# A fitted model's guesses for possibly hypothetical materials (not calculations)

Ca3La5BC4 in Pnma by ML-DFT (r2SCAN) => second-order elastic constant C44 13 GPa